Rough figures, taken from calculations and perturbed at random.

Approximate hybrid DFT (HSE06) puts the transition level above valence band (+2/0) for the P_C-N_i complex in 4H-SiC at 1.10 eV.
According to approximate DFT (r2SCAN), the partition energy (inside Si0.75Ge0.25 less inside Si) for a substitutional Sb impurity (Ge or Si site) at the Si0.75Ge0.25-on-Si(110) interface (areal density 1.19 × 10¹⁴ cm⁻²) (remark: the alloy is an ordered stand-in) equals -0.1 eV.
The approximate HSE06 + SOC functional places the hole barrier from the first layer into the second for the junction between In0.0625Al0.9375As0.4375Sb0.5625 and cadmium selenide, (110) orientation, at the in-plane lattice constant of CdSe at 1.2 eV.
Modelling the junction between Ba0.5Ca0.5Sn0.75Ti0.25O3 and Ba0.5Sr0.5Hf0.5Ge0.5O3, (001) orientation, at the in-plane lattice constant of Ba0.5Ca0.5Sn0.75Ti0.25O3 (remark: this method failed a lab check: barrier for electrons) with approximate dielectric-dependent hybrid + SOC, one finds that the electron barrier from the first layer into the second is about 1.8 eV.
In the approximate r2SCAN+rVV10 with HSE06 band edges description of monoclinic zirconia (11-1) on an Ag2GeS3 (100) substrate, the conduction offset (film less substrate) is about 1.30 eV.
For the migration barrier (within the (0 0 1) plane) for S_i diffusion in ZnO (zinc oxide) (2+ charge state), the approximate hybrid DFT (HSE06) value is 0.9 eV.
The short answer is that the approximate DFT (r2SCAN) binding energy (positive if they attract) (O_N(-1) + O_N(+1) → O_N–O_N(0)) for O on N's site next to O on N's site in wurtzite AlN (P63mc) is about 1.3 eV.
The electron barrier for an ErGa2/3C-SiC (110) Schottky junction (remark: this method failed its lab check; 4f levels left out), according to approximate r2SCAN with HSE06 band edges, is 0.54 eV.
The predicted conduction offset (film less substrate) for RbDyS2 (0001) on a barium hexafluoronickelate(IV) (11-20) substrate (remark: 4f levels left out), using approximate r2SCAN+rVV10 with HSE06 band edges, is about 2.65 eV.
